Surrogate-model predictions

## Cmcm NbB(111) on Fm-3m Cu(111)
ML-r2SCAN+rVV10 results
ideal work of separation: 3.6 J/m²

## Immm Na2PtO2(010) on Fm-3m HgF2(110)
ML-r2SCAN+rVV10 results
ideal work of separation: 1.7 J/m²

## Fm-3m TbN(100) on P-1 CaGe2O5(010)
ML-r2SCAN+rVV10 results
ideal work of separation: 1.1 J/m²

## C2/m Pt3Si(10-1) on Pa-3 CuS2(110)
ML-r2SCAN+rVV10 results
ideal work of separation: 1.7 J/m²

## Im-3m Nb (110)/Cmcm TiSi2 (010)
ML-r2SCAN+rVV10 results
ideal work of separation: 4.5 J/m²

## P2_13 CoSi (100)/P4_2/mnm V8N (110)
ML-r2SCAN+rVV10 results
ideal work of separation: 4.6 J/m²

## Pa-3 RuS2(100) on P-4m2 InGaP2(001) [zincblende (100)]
ML-r2SCAN+rVV10 results
ideal work of separation: 1.5 J/m²

## Im-3m Nb (110)/I-43m Li3NbO4 (100)
ML-r2SCAN+rVV10 results
remark: this method failed a lab check: work of separation
ideal work of separation: 1.3 J/m²

## Pnma NiSi (011)/P-6m2 GaSe (0001)
ML-r2SCAN+rVV10 results
remark: this method failed a lab check: work of separation
ideal work of separation: 0.4 J/m²

## Ti (0001)/YSi (111) (CrB type) interface
ML-r2SCAN+rVV10 results
remark: this method has passed no lab check, and failed one on pairs that react
ideal work of separation: 2.9 J/m²

## P6/mmm YSi2 (10-10)/Pbca ZnSb (100)
ML-r2SCAN+rVV10 results
remark: this method failed a lab check: work of separation
ideal work of separation: 0.8 J/m²

## Fd-3m LaMg2 (110)/F-43m SiC (110)
ML-r2SCAN+rVV10 results
remark: this method failed a lab check: work of separation
ideal work of separation: 3 J/m²